These calculated values have been blurred a little, so none is exact.

Approximate HSE06 with spin–orbit coupling predicts the electron barrier from the first layer into the second for the Si0.4375Ge0.53125Sn0.03125/Si0.6875Ge0.21875Sn0.09375 heterojunction, strained to Si0.5Ge0.5 (001) to be -0.14 eV.
The approximate r2SCAN+rVV10 with HSE06 band edges electron barrier for Ir3Ge7 (100)/lithium bromide (100) (remark: this method failed a lab check: a barrier's change between two metals on one substrate) is about 2.6 eV.
The value we adopt for the approximate r2SCAN+rVV10 with HSE06 band edges valence offset (film less substrate) of Ba2ZrS4 (001)/Bi12GeO20 (100) is about 1.08 eV.
Estimated migration barrier (in all three dimensions) for Mn migration by the interstitial mechanism in SiGe (F-43m, ordered zinc-blende, charge +1, unpaired electrons: 4) (approximate DFT-HSE06): about 0.84 eV.
With the approximate r2SCAN+rVV10 functional, the work of separation for a film of NbGa3 (101) on RbSmS2 (0001) (remark: this method failed a lab check: work of separation) works out to about 0.5 J/m².
In this work, the segregation energy (from the interior of Si0.5Ge0.5) for Br as an interstitial at the interface of Si0.5Ge0.5 on Si(110) (1.19×10¹⁴ per cm²) (remark: another sort of site lies lower; the alloy is an ordered stand-in) at the approximate DFT-r2SCAN level is about 0.0 eV.
Within approximate r2SCAN+rVV10 with HSE06 band edges, the hole barrier from the lower sheet into the upper for a bilayer with indium monoselenide on top of WSTe (remark: this method failed a lab check: barrier for holes) comes to about 2.40 eV.
The approximate PBE0 number for the transition level above valence band (+3/+1) of C_O-Li_i in low quartz (SiO2) (remark: the host may rearrange around C_O–Li_i(+3); C_O–Li_i(+3) may not be converged; C_O–Li_i(+1) is lower with its parts further apart) is 2.06 eV.
For the Cl interstitial at the interface between Ge and the Si(111) substrate (1.95×10¹⁴ atoms/cm²) (remark: another sort of site lies lower), the energy relative to the main interface site (in place of Ge, in the first atomic layer of Ge) expected from approximate DFT-r2SCAN is about -0.53 eV.
Based on approximate r2SCAN+rVV10 with HSE06 band edges, the conduction offset (film less substrate) for yttrium scandate (001)/potassium niobate (010) is estimated at about 3.2 eV.
Based on approximate DFT-HSE06, the metastable transition level below conduction band (+2/+1) for Sc on Si's site next to Si on C's site in 4H-SiC (P63mc) is estimated at 2.21 eV.
